ML-DFT-r2SCAN predicts that palladium chloride (PdCl2) (P42/mnm) (T = 300 K) has a frequency below which heat is carried (50%) of 59.9 cm-1. ML-r2SCAN+U+rVV10 predicts that Cs3Co2Br9 (P63/mmc) (T = 300 K) has a frequency below which heat is carried (50%) of 22.6 cm-1. ML-DFT-r2SCAN predicts that LiPd2SbS4 (P222) (T = 300 K) has a frequency below which heat is carried (50%) of 37.8 cm-1. ML-r2SCAN+U gives RbAg2FeP2O8 (P-3) (at 300 K) a frequency below which heat is carried (50%) of 48.3 cm-1. ML-r2SCAN+U predicts that Fe5RhB2O12 (P21/m) (at 300 K) has a frequency below which heat is carried (50%) of 75.0 cm-1. ML-DFT-r2SCAN predicts that AcY3V4O16 (C222) (at 300 K) has a frequency below which heat is carried (50%) of 61.9 cm-1. ML-r2SCAN+rVV10 predicts that Na2MgZr2Se6 (C2/m) (T = 300 K) has a frequency below which heat is carried (50%) of 44.4 cm-1. ML-DFT-r2SCAN predicts that mercury chromium selenide (HgCr2Se4) (Fd-3m) (T = 300 K) has a frequency below which heat is carried (50%) of 35.3 cm-1.